Estimates from a network trained on simulations for possibly hypothetical materials:

We ran ML-r2SCAN on the (100) surface of Mg2Zr4Ga2Cu2Ni3 (C2) and found that its work function is 3.79 eV. We ran ML-r²SCAN+rVV10 on the (100) surface of orthorhombic Ba3Ca3Zn6Cu2 (Amm2, orthorhombic) and found that its work function is 2.70 eV. When the (001) surface of monoclinic Ag2GaSe2S (Cc, monoclinic) is calculated with ML-r²SCAN+rVV10, the work function is 5.86 eV. We ran ML-r²SCAN+rVV10 on the (211) surface of Tm2PbTe (I41/amd) and found that its work function is 3.77 eV. When the (121) surface of SrYIn2Ni2Pt2 (Pmm2) is calculated with ML-r2SCAN, the work function is 3.63 eV. We ran ML-r2SCAN on the (31-1) surface of monoclinic SrLa4Pb2GeAu (C2/m, monoclinic) and found that its work function is 3.16 eV. We ran ML-r2SCAN on the (101) surface of monoclinic Sc3V6CuMo18Se32 (Pm, monoclinic) and found that its work function is 4.82 eV. We ran ML-r²SCAN+rVV10 on the (101) surface of CaY2Zn (P4mm) and found that its work function is 3.12 eV.